These notes report only estimates from a machine-learned model of what the named methods would give, not calculations or measurements. Some random noise has been added.

For a vacancy with two Be and two Ga on neighbouring lattice sites in silicon (remark: all defects neutral), the surrogate HSE06 total binding energy is 5.6 eV.
Evaluating the complex binding energy (sum of the two neutral formation energies minus that of the neutral pair) for Y at a site normally held by Ge directly beside Sr substituting for Ge in SiGe, ordered as zinc blende (the real alloy is random) with surrogate HSE06 gives 1.3 eV.
At the surrogate r2SCAN level, the segregation energy (final minus initial energy as the dopant leaves the semiconductor interior for the best interface site) for substitutional Zn on the Si site at the plane of contact between Rh2Sb and Si(110) (remark: an idealized interface) is -1.8 eV.
For the complex formed when an interstitial Pd atom joins a monovacancy with one Se substituted in its first shell in Si, we find the surrogate HSE06 trapping energy (energy released when the neutral cluster binds one more neutral interstitial) to be about 3.8 eV.
Evaluating the interfacial segregation energy for the vanadium interstitial located at the SiGe(001)/NiSi2 boundary (remark: an idealized interface) with surrogate r2SCAN gives -3.29 eV.
With the surrogate HSE06 functional, the binding energy for the 1NN complex of one Zr atom in an interstitial position with a single Ni interstitial in Ge (Fd-3m) (remark: all defects neutral) works out to 1.13 eV.
